ML estimates for known or invented materials

At the ML-r²SCAN level, tetragonal ordered FeMnCuGe0.5Si0.5 in P-4m2 shows a compression modulus of 143 GPa.
According to ML-r²SCAN+rVV10 with HSE06 band edges, the ThGe(100)/tetragonal CdF2(100) interface (remark: this method failed a lab check) has a Schottky barrier Φ_n of 0.1 eV.
According to ML-HSE06 with spin–orbit coupling, In0.25Ga0.75P0.1875Sb0.8125/In0.4375Al0.5625As0.5Sb0.5 on GaSb(110) (remark: this method failed a lab check) has an E_v(In0.25Ga0.75P0.1875Sb0.8125) - E_v(In0.4375Al0.5625As0.5Sb0.5) of 0.4 eV.
At the ML-r²SCAN with HSE06 band edges level, Ga vacancy in Ag2InGaSe4 in I-4 (remark: further charges may be stable) shows a (+/0) level relative to the valence band maximum of 0.3 eV.
According to ML-r²SCAN, kappa-phase Hf9Mo4B has a plasma frequency of 1.8 eV.
According to ML-HSE, monoclinic LaTi2Fe3O6F8 in Cc has a high-frequency dielectric constant of 3.7.
At the ML-r²SCAN with HSE06's shift level, CaO-Al2O3-SiO2 glass (20.5 mol% Al2O3 and 14.5 mol% SiO2, balance CaO) (remark: a learned potential made the glass; this method failed a lab check) shows an estimated Tauc gap of 5.4 eV.
According to an ML model of a dielectric-dependent hybrid with spin–orbit coupling, the junction between β-Ga0.5Al1.5O3 and β-AlGa0.75In0.25O3 on β-Al1.5In0.5O3(001) (remark: this method failed a lab check) has an E_v(β-Al1.5Ga0.5O3) - E_v(β-AlIn0.25Ga0.75O3) of -0.1 eV.
According to ML-r²SCAN+rVV10, amorphous Sb20Se59Te18S3 (remark: a learned potential made the glass) has a formation energy E_f of 0.0 eV/atom.
At the ML-r²SCAN with HSE06 band edges level, a ScPd2Ga/CdSe(10-10) Schottky contact (remark: this method failed a lab check) shows a Schottky barrier Φ_n of -0.3 eV.
At the ML-r²SCAN+rVV10 level, monoclinic C3H10Br3NTi in P2_1 shows an average electron effective mass of 22 m₀.
At the ML-r²SCAN level, monoclinic Al12V4SiMo4Pd3 in C2 shows a shear elastic modulus of 88 GPa.